Neural-network predictions for materials that may not exist (not first-principles results)

compound & method & valence band lineup (TaVO5 measured from Bi2Te2Se) [eV] \\
\hline
orthorhombic TaVO5(100)/rhombohedral Bi2Te2Se(0001) heterostructure & ML-r2SCAN+rVV10 with HSE06 band edges & -3.4 \\